Estimates, from a fitted model

compound | ML-estimated c-axis lattice constant [Å]
tetragonal InLiBa$_2$Si$_2$ (P4/nmm) = 9.79
tetragonal CaCo$_{1.085}$Ni$_{0.7458}$Pd$_{0.0393}$As$_2$ (I4/mmm) = 10.78
tetragonal Tm$_{0.9}$Tb$_{0.1}$CrO$_4$ (I4$_1$/amd) = 6.70
SrGaGeH (P3m1) = 4.442